Calculated results with some random noise added

crystal  space group  case  theory  remark  result
c-elemental silicon  -  Te_Si–Pt_Si  approximate DFT-HSE06  -  binding energy (positive if they attract) (Pt_Si(-1) + Te_Si(+1) → Pt_Si–Te_Si(0)) 0.8 eV
ordered Hf0.5Zr0.5O2  Pc  Ga_Hf–Al_Zr, an ordered alloy  approximate DFT-HSE06  some electrons of Al_Zr–Ga_Hf(-4) may be the host's own; the host may rearrange around Al_Zr–Ga_Hf(-4); some electrons of Ga_Hf(-3) may be the host's own; the host may rearrange around Ga_Hf(-3)  binding energy (positive if they attract) (Al_Zr(-1) + Ga_Hf(-3) → Al_Zr–Ga_Hf(-4)) 0.06 eV
4H-carborundum  P6_3mc  Sc_Si–C_Si  approximate DFT-HSE06  -  binding energy (positive if they attract) (C_Si(0) + Sc_Si(0) + h⁺ → C_Si–Sc_Si(+1)) 1.38 eV
c-diindium trioxide  -  H_i–F_i  approximate DFT-HSE06  F_i can rearrange into a lower defect  binding energy (positive if they attract) (F_i(-1) + H_i(+1) → F_i–H_i(0)) 0.64 eV
wurtzite gallium mononitride  P6_3mc  Mn_Ga–Mg_Ga  approximate DFT-HSE06  -  binding energy (positive if they attract) (Mg_Ga(-1) + Mn_Ga(+1) → Mg_Ga–Mn_Ga(0)) 0.94 eV
monoclinic HfO2  P21/c  S on O's site next to Si on Hf's site  approximate DFT-HSE06  a level of S_O–Si_Hf may be missing  binding energy (positive if they attract) (between neutral defects) 2.11 eV
hexagonal boron nitride  -  H_i–H_i  approximate DFT-HSE06  -  binding energy (positive if they attract) (between neutral defects) 4.01 eV
B4 zinc monoxide  -  Na_Zn–Ga_Zn  approximate DFT-HSE06  a level of Na_Zn may be missing  binding energy (positive if they attract) (Fermi level at the valence band's top) 0.48 eV
wurtzite aluminium nitride  P6_3mc  Ga_Al–B_Al  approximate DFT-HSE06  -  binding energy (positive if they attract) (B_Al(0) + Ga_Al(0) → B_Al–Ga_Al(0)) -0.3 eV
alpha-quartz silicon(IV) oxide  P3_221  V_O–P_Si  approximate DFT-HSE06  -  binding energy (positive if they attract) (P_Si(0) + v_O(0) → P_Si–v_O(0)) 1.36 eV
β-trisilicon tetranitride  P6_3/m  V_Si–Ti_Si  approximate DFT-HSE06  the host may rearrange around Ti_Si–v_Si(-2); Ti_Si–v_Si can rearrange into a lower defect; v_Si can rearrange into a lower defect  binding energy (positive if they attract) (Ti_Si(0) + v_Si(-2) → Ti_Si–v_Si(-2)) 0.66 eV
indium gallium zinc oxide  P2/m  Zn_Ga–Al_Ga, an ordered alloy  approximate DFT-HSE06  -  binding energy (positive if they attract) (Al_Ga(0) + Zn_Ga(-1) → Al_Ga–Zn_Ga(-1)) -0.13 eV